These calculated values have been blurred a little, so none is exact

Crystal  Symmetry  System  Functional  Remark  Result
HfO2  Pca21  La_Hf-Si_Hf complex  approximate HSE06  the host may rearrange around La_Hf–Si_Hf(+2); the host may rearrange around La_Hf(+1)  pair binding energy (La_Hf(+1) + Si_Hf(+1) → La_Hf–Si_Hf(+2)) 0.96 eV
wurtzite GaN  P63mc  Li replacing a Ga atom next to Mn substituting for Ga  approximate HSE06  -  thermodynamic charge transition level (-2/-3) from the valence band 2.97 eV